# Approximate values from a learned model for materials that may not exist

ML-r2SCAN+U run on triclinic O14 Sr1 Ta4 Ti2 (space group P-1) finished: isochoric specific heat at 298 K = 0.351 J/(g K)